Surrogate-model predictions

lead(111) coating on zinc oxide (11−20) by ML-estimated r2SCAN+rVV10 (remark: this method failed a lab check: a work of adhesion's change between two substrates) → work of separation 0.73 J m⁻²
SrSn(001) (Cmcm)/PmPo(100) (Fm-3m) interface by ML-estimated r2SCAN+rVV10 → work of separation 0.87 J m⁻²
titanium diboride (0001) (P6/mmm)/zinc selenide (110) (F-43m) interface by ML-estimated r2SCAN+rVV10 (remark: this method failed a lab check: work of separation) → work of separation 2.79 J m⁻²
niobium diselenide (0001) (P63/mmc)/molybdenum diselenide (0001) (P63/mmc) interface by ML-estimated r2SCAN+rVV10 (remark: this method failed a lab check: work of separation) → work of separation 0.41 J m⁻²
vanadium diboride (10-11) (P6/mmm)/RbHoO2(10-11) (R-3m) interface by ML-estimated r2SCAN+rVV10 (remark: this method failed a lab check: work of separation) → work of separation 0.61 J m⁻²
zirconium ditelluride (0001) (P-3m1)/Pt3Te4(0001) (R-3m) interface by ML-estimated r2SCAN+rVV10 → work of separation 0.45 J m⁻²
nickel(100) (Fm-3m)/magnesium ditelluride (100) (Pa-3) interface by ML-estimated r2SCAN+rVV10 (remark: this method failed a lab check: work of separation) → work of separation 1.77 J m⁻²
yttrium diboride (10-11) (P6/mmm)/potassium tetrafluoroaluminate (001) (P4/mbm) interface by ML-estimated r2SCAN+rVV10 (remark: this method failed a lab check: work of separation) → work of separation 0.34 J m⁻²